In place of calculations or measurements, all entries below give a machine-learned model's estimate of what the named method would yield. Some random noise has been added.

The surrogate r²SCAN prediction for the best-site segregation energy (interface minus semiconductor interior) of a single Zn interstitial at the buried interface of Co (hcp)-covered Si (100) (remark: an idealized interface) is about -2.5 eV.
Here the pairing energy (isolated defects minus complex) for neutral defects for Se on O's site next to Si on Ti's site in rutile TiO2 (P42/mnm) is given by surrogate HSE as 0.7 eV.
Checked the surrogate r²SCAN work of separation (relaxed, with the impurity staying on whichever surface gives the lower energy) for the Co (0001)/Sr-ended orthorhombic perovskite-structured SrHfO3 (101) stack with a sheet density of 3.8e14 N atoms per cm² between the layers (remark: not checked against measurements) and got about 1.02 J m-2.
Q: What is the surrogate HSE neutral-interstitial binding energy for diamond cubic Si (Fd-3m, cubic) containing Mo at an interstitial site attached to a cluster of three Zn substituted next to a vacancy? A: about 2.3 eV.
The short answer is that the surrogate HSE Eb (energy cost of separating the pair) for neutral defects for a Nᵢ-Si(Se) pair in ZnSe is about 3.4 eV.
The surrogate r2SCAN+rVV10 result for the relaxed separation work (lower of the values for leaving the impurity on the film or on the substrate) of the Sr (001)/Ti-ended aluminium diboride-structured TiB2 (0001) junction incorporating a sheet density of 9.9e14 H atoms per cm² (remark: this method has passed no lab check, and failed one on pairs that react) is 1.4 J m-2.
With the surrogate HSE functional, the total neutral-cluster binding energy for a monovacancy with one B and three Mg substituted in its first shell in silicon-I works out to 5.2 eV.
The surrogate HSE functional places the E_bind for neutral pair from neutral constituents (energy cost of separating the pair) for N on Te's site next to interstitial vanadium in ZnTe (F-43m) at 2.9 eV.
For a defect pair of Cu in an interstitial position and Hf in an interstitial position (Cuᵢ–Hfᵢ) in α-quartz GeO₂, the pairing energy (neutral pair from neutral constituents, energy released on pairing) at the surrogate HSE level of theory is about 0.06 eV.
Checked the surrogate HSE binding energy (isolated defects minus complex) for neutral defects for a pair made of a Ge substitutional on In and a Se substitutional on P (Ge$_{\mathrm{In}}$–Se$_{\mathrm{P}}$) in InP (indium phosphide) and got 0.0 eV.
Method: surrogate HSE; property: binding energy (positive if they attract) (between neutral defects); structure: the complex formed by C replacing Ge and a vacancy on the O sublattice (CGe–VO) in rutile germanium dioxide; value: about 1.31 eV.
Note that the surrogate r2SCAN+rVV10 work of separation after relaxation for Ni (111) deposited over O at 0.50 monolayer coverage on Al2O3 (100) (β-gallia type) (remark: this method failed a lab check: a work of adhesion's change between two substrates) is about 0.7 J m-2.
For Zn substituting for Si at the interface of Si (100) with an overlayer of YRh2 (remark: an idealized interface), the dopant segregation energy (best interface site relative to the semiconductor interior, negative if the interface is preferred) at the surrogate r²SCAN level of theory is -1.7 eV.
The surrogate r2SCAN+rVV10 number for the work of separation (relaxed separated slabs minus the joined interface, per unit area, with the impurity on its preferred side) of Ag (001) on HfO2 (210) (polar orthorhombic hafnia type) with a sheet density of 7.9e14 Si atoms per cm² trapped beneath the film (remark: this method failed a lab check: a work of adhesion's change between two substrates) is 1.09 J m-2.
